1. Cd3Cu6Ge3Te4S8 (space group I-42m): ML-r²SCAN vibrational contribution to the free energy at 200 K 3.4 meV/atom
2. Mg2GeTiN4 (space group Pmn21): ML-r²SCAN vibrational contribution to the free energy at 200 K 75.1 meV/atom
3. Co5AsO8 (space group R-3m): ML-r²SCAN+U vibrational contribution to the free energy at 200 K 61.3 meV/atom
4. Zn2CN3 (space group P-1): ML-r²SCAN vibrational contribution to the free energy at 200 K 81.7 meV/atom
5. InIrBr6 (space group C2): ML-r²SCAN+rVV10 vibrational contribution to the free energy at 200 K -9.4 meV/atom
6. KNdO2 (space group R-3m): ML-r²SCAN vibrational contribution to the free energy at 200 K 26.7 meV/atom
7. Ba3SrCu2Mo2O12 (space group C2/c): ML-r²SCAN+U vibrational contribution to the free energy at 200 K 41.0 meV/atom
8. Cd3TeS2 (space group Fdd2): ML-r²SCAN+rVV10 vibrational contribution to the free energy at 200 K -6.5 meV/atom